compound	space group	method	result
tetragonal Sr2Li4TiGeS8	I-42m	ML-HSE06 with spin-orbit coupling where it matters, averaged at 300 K, over all directions	mean hole mass in HSE06 1.2 mₑ
Rb$_{2}$AuBr$_{5}$	P-31m, no. 162	ML-r2SCAN+rVV10, without spin-orbit coupling, averaged at 300 K, over all directions	mean hole mass 1.7 mₑ
orthorhombic Ba2ScAlSe5 (barium scandium aluminum selenide)	No. 36	ML-r2SCAN+rVV10	hole mass 1.2 m_e
Rb2CeI3Br3	Pmc21	ML-r2SCAN+rVV10	hole mass 2.4 m_e
SeO	P1, no. 1	ML-r2SCAN+rVV10	hole mass 1.2 m_e
PbTe3S6	Cmc21	ML-r2SCAN+rVV10	hole mass 1.1 m_e
KAg2PO4	I-42m	ML-r2SCAN+rVV10	hole mass 1.2 m_e
AgVF$_{6}$	P4$_{1}$, no. 76	ML-r2SCAN+U	hole mass 8 m_e
SrLi4PaBS7	Pnma	ML-r2SCAN+rVV10	hole mass 1.6 m_e
Ta$_{3}$Br$_{8}$	P-3m1, no. 164	ML-r2SCAN+rVV10	hole mass 7 m_e
C$_{7}$H$_{7}$BrO$_{2}$	P2$_{1}$, no. 4	ML-r2SCAN+rVV10	hole mass 7 m_e
ZrSi2N4	R-3m	ML-DFT-r2SCAN	hole mass 1.3 m_e